Within ML-r²SCAN+rVV10, V(110) grown on Cu3AsS4(110) is found to have a shortest nearest-neighbour distance across the interface of 2.27 Å.
LaPd3(110) grown on SnO2(100), coincidence cell 2 was studied in ML-r²SCAN+rVV10, where its shortest nearest-neighbour distance across the interface equals 2.21 Å.
Within ML-r²SCAN+rVV10, NiSi(011) grown on Ba2PCl(0001) is found to have a shortest nearest-neighbour distance across the interface of 2.17 Å.
PdTe(10-10) grown on TiO2(110) [P4_2/mnm] was studied in ML-r²SCAN+rVV10, where its shortest nearest-neighbour distance across the interface equals 2.57 Å.
Within ML-r²SCAN+rVV10, LiTaO3(11-20) grown on LaSeF(10-10) is found to have a shortest nearest-neighbour distance across the interface of 2.02 Å.
Within ML-r²SCAN+rVV10, Al(100) grown on CuInS2(110) is found to have a shortest nearest-neighbour distance across the interface of 2.31 Å.
LiNbO2(0001) grown on SiO2(001) [P4_12_12] was studied in ML-r²SCAN+rVV10, where its shortest nearest-neighbour distance across the interface equals 1.79 Å.
Rh2O3(100) grown on Cu2SiS3(010) was studied in ML-r²SCAN+rVV10, where its shortest nearest-neighbour distance across the interface equals 1.74 Å.
Ca3GeO(121) grown on NaYS2(10-14) was studied in ML-r²SCAN+rVV10, where its shortest nearest-neighbour distance across the interface equals 2.59 Å.
P3121 GaPO4(10-12) on Pnma Sr2Ge(001) was studied in ML-r²SCAN+rVV10, where its shortest nearest-neighbour distance across the interface equals 2.30 Å.
Within ML-r²SCAN+rVV10, Ca(111) grown on hexagonal MoTe2(0001) is found to have a shortest nearest-neighbour distance across the interface of 3.11 Å.
Fm-3m BaO(100) on P212121 BeO2H2(001) was studied in ML-r²SCAN+rVV10, where its shortest nearest-neighbour distance across the interface equals 1.59 Å.
MgB4(001) grown on Cu(111), coincidence cell 3 was studied in ML-r²SCAN+rVV10, where its shortest nearest-neighbour distance across the interface equals 2.04 Å.
Ba2SnO4(001) grown on TbAsO4(100) was studied in ML-r²SCAN+rVV10, where its shortest nearest-neighbour distance across the interface equals 2.21 Å.
P-3m1 CaO2H2(0001) on P63mc MgTe(10-10) was studied in ML-r²SCAN+rVV10, where its shortest nearest-neighbour distance across the interface equals 2.07 Å.
PdSi(011) grown on TiC(100) was studied in ML-r²SCAN+rVV10, where its shortest nearest-neighbour distance across the interface equals 1.85 Å.